Machine-learning estimates, not calculations

With ML-r²SCAN+rVV10, we obtain for Sr₃BiN (110) on a B₆As (10-11) substrate a work of separation of 1.2 J m⁻².
Calculations on P-3m1 Sc2C(10-10) on Pm-3m Ba3SnO(100) with ML-r²SCAN+rVV10 yield a work of separation of 1.76 J m⁻².
With ML-r²SCAN+rVV10, we obtain for Ni₃P (110) on a CaMg₂Sb₂ (0001) substrate (remark: this method failed a lab check: work of separation) a work of separation of 1.55 J m⁻².
Calculations on monoclinic MoO₂ (010) on a PaIr₃ (100) substrate with ML-r²SCAN+rVV10 yield a work of separation of 2.41 J m⁻².
Calculations on HgIn (10-14) on a TiTc (111) substrate with ML-r²SCAN+rVV10 yield a work of separation of 2.72 J m⁻².
Calculations on NbGa₃ (001) on a Mg₂Si (111) substrate with ML-r²SCAN+rVV10 (remark: this method failed a lab check: work of separation) yield a work of separation of 1.54 J m⁻².
With ML-r²SCAN+rVV10, we obtain for MnGa (001) on a TiO₂ (101) (I4₁/amd) substrate (remark: this method failed a lab check: work of separation) a work of separation of 1.87 J m⁻².
With ML-r²SCAN+rVV10, we obtain for I41/amd MoB(001) on Pnma TiSi(001) a work of separation of 3.25 J m⁻².
Calculations on WN (10-10) on a MgAl₂O₄ (100) substrate with ML-r²SCAN+rVV10 (remark: this method failed a lab check: work of separation) yield a work of separation of 1.17 J m⁻².
Calculations on Os(0001) on OsO2(110) (rutile structure) with ML-r²SCAN+rVV10 (remark: this method has passed no lab check, and failed one on pairs that react) yield a work of separation of 2.57 J m⁻².
Calculations on I4/mcm W2B(101) on Im-3m Na(110) with ML-r²SCAN+rVV10 yield a work of separation of 1.5 J m⁻².
Calculations on NiB (010) on a HfMo₂ (111) substrate with ML-r²SCAN+rVV10 yield a work of separation of 4.21 J m⁻².
With ML-r²SCAN+rVV10, we obtain for Sb₂Te (0001) on a NiTe₂ (0001) substrate a work of separation of 0.38 J m⁻².
With ML-r²SCAN+rVV10, we obtain for SiC (111)B (F-43m) on a TmNiSb (110) substrate a work of separation of 2.8 J m⁻².
Calculations on I4/mmm Pt2Si(112) on Fm-3m LiH(100) with ML-r²SCAN+rVV10 (remark: this method failed a lab check: work of separation) yield a work of separation of 1.22 J m⁻².
Calculations on Zn (0001) in contact with CrB-structured VB (111) with ML-r²SCAN+rVV10 (remark: this method has passed no lab check, and failed one on pairs that react) yield a work of separation of 2.5 J m⁻².
With ML-r²SCAN+rVV10, we obtain for PtGe₂ (010) on a TlSbTe₂ (0001) substrate (remark: this method failed a lab check: work of separation) a work of separation of 0.52 J m⁻².
Calculations on HfS₃ (001) on a Na₂Te (111) substrate with ML-r²SCAN+rVV10 yield a work of separation of 0.25 J m⁻².
Calculations on RbLaO₂ (10-14) on a Ba₃GeO (010) substrate with ML-r²SCAN+rVV10 yield a work of separation of 0.66 J m⁻².
With ML-r²SCAN+rVV10, we obtain for P42/nmc ZrO2(101) on P63/mmc InSe(0001) a work of separation of 0.32 J m⁻².
With ML-r²SCAN+rVV10, we obtain for SnO₂ (100) on a Pb₂O₃ (100) substrate a work of separation of 0.85 J m⁻².
Calculations on CuAl₂ (110) on an OsP₂ (101) substrate with ML-r²SCAN+rVV10 (remark: this method failed a lab check: work of separation) yield a work of separation of 2.82 J m⁻².
With ML-r²SCAN+rVV10, we obtain for Zn (0001) in contact with Co-terminated FeSi-structured CoSi (111) (remark: this method has passed no lab check, and failed one on pairs that react) a work of separation of 2.05 J m⁻².
Calculations on Ir (001) in contact with BN (110) (zinc blende type) with ML-r²SCAN+rVV10 (remark: this method failed its lab check) yield a work of separation of 2.48 J m⁻².